1. Ga1 La3 Te6 [Cmc2₁], (221) surface plane: ML-r2SCAN ionization energy 4.91 eV
2. Li1 Lu1 Rb2 Sb2 [Ibam]: ML-r2SCAN+rVV10 hole mass 0.80 m_e
3. amorphous Al72Ta28 oxynitride with 47% N: ML-r2SCAN with HSE06's shift (remark: a learned potential made the glass; this method failed a lab check) estimated Tauc gap 3.70 eV
4. Cs2 Mo2 O10 Ta3 [I4/mmm]: ML-r2SCAN+rVV10 bulk modulus 148 GPa
5. Ge3 Ni2 [Pbcn]: ML-HSE06 estimated band gap 0.00 eV
6. amorphous S35Mo8Zr57: ML-r2SCAN+rVV10 (remark: a learned potential made the glass) Young's modulus 117 GPa
7. Ca3 I2 N2 Yb1 [P3m1]: ML-r2SCAN hole mass 35 m_e
8. Br1 Cl1 Eu2 F4 I2 Pb2 [P-1]: ML-r2SCAN+rVV10 hole mass 41 m_e